# Machine-learning estimates for possibly hypothetical materials (not first-principles results)

Q: What does ML-r2SCAN give for a (1 0 0) slab of Mg9Ni4Ca5Sb9 (space group #119)?
A: The r²SCAN adsorption energy of H is -0.77 eV.